cubic LaB₆(111) deposited on orthorhombic TcP₃(100) / ML-r2SCAN+rVV10 (remark: this method failed a lab check) / work per unit area to separate the interface into two free surfaces 1.57 J m⁻²
VPt2 on ZnO(000-1) / ML-r2SCAN with HSE06 band edges (remark: this method failed a lab check) / electron barrier height 0.25 eV
Fe₄CoF₁₂ in P2₁2₁2₁, orthorhombic / ML-r2SCAN+U and HSE06 / static dielectric constant 7.5
Sr₆ScMg₅ in Immm, orthorhombic / ML-r2SCAN meta-GGA / unscreened plasma frequency 2.74 eV
Ga₃Ti gate electrode on HfSiO₄ / ML-r2SCAN meta-GGA (remark: a learned potential made the glass) / unrelaxed work of separation 0.57 J m⁻²
Sr₂H₃Br in P3̄m1, trigonal / ML-r2SCAN meta-GGA / average electron effective mass 0.60 m_e
Fr₂Mg₃S₄ in Ibam, orthorhombic / ML-r2SCAN+rVV10 / estimated energy band gap 3.71 eV
CrSi₃ gate electrode on Al₂O₃, with 7 interfacial O atoms per nm² / ML-r2SCAN meta-GGA (remark: a learned potential made the glass; this method failed a lab check) / gate electrode EWF 4.47 eV
spinel MgSc₂S₄(100) deposited on α-SeO₂(100) / ML-r2SCAN+rVV10 (remark: this method failed a lab check) / work per unit area to separate the interface into two free surfaces 0.80 J m⁻²
(101̄2)-oriented ordered Y₂Se₀.₅S₂.₅ surface in P6₃22, hexagonal / an ML model of the study of adsorption in HSE06 (starting from r2SCAN+rVV10's structures) / E_ads of CO (HSE06) -0.61 eV
NbIF₈ in Pcca, orthorhombic / ML-r2SCAN+rVV10 / average electron effective mass 4.6 m_e
BaHfN2 in R-3m, interstitial Ba / ML-HSE06 hybrid DFT (remark: further charges may be stable) / E(+1/0) - E_VBM 1.07 eV